Values estimated by a neural network.

According to ML-r²SCAN+rVV10, the (010) face of monoclinic CsGeH3 (P21/m, No. 11) has a surface energy of 0.19 J/m². At the ML-r2SCAN level, tetragonal Sr2MnHfO6 (I-4, No. 82) (remark: without LO-TO splitting) shows a top optical phonon of 809 cm⁻¹. At the ML-r²SCAN+rVV10 level, 1L gallium telluride on a titanium nitride (110) electrode shows a unrelaxed work of separation of 1.06 J/m². According to ML-r2SCAN, the (105) face of tetragonal Er3Al2 (I4/mmm, No. 139) has a work function of 3.57 eV. At the ML-r2SCAN level, scandium dihydride in contact with germanium(111) shows an interface energy of 0.50 J/m². According to ML-HSE06 with spin–orbit coupling, InAs/In0.5Al0.4375Ga0.0625As on InP(001) (remark: this method failed a lab check) has an electron barrier from the first layer into the second of 0.61 eV. According to ML-r2SCAN, amorphous Fe56Co30Hf14 (at.%) (remark: a learned potential made the glass) has a formation energy of 0.00 eV/atom. At the ML-r2SCAN level, Sr3GeS2 (C2/m) (remark: without LO-TO splitting) shows a top optical phonon of 244 cm⁻¹. At the ML-r²SCAN+rVV10 level, amorphous Sb47Se39S14 (at.%) (remark: a learned potential made the glass) shows a formation energy of -0.14 eV/atom. According to ML-r2SCAN, rhombohedral ordered In0.5Al0.5F3 (R-3, No. 148) has a static permittivity of 5.29. At the ML-r²SCAN+rVV10 with HSE06 band edges level, Co(0001) on ZnWO4(010) (wolframite structure) shows an electron barrier of 0.58 eV. According to ML-r2SCAN, the (001) face of tetragonal NdCo2Ga2 (I4/mmm, No. 139) has a work function of 2.39 eV.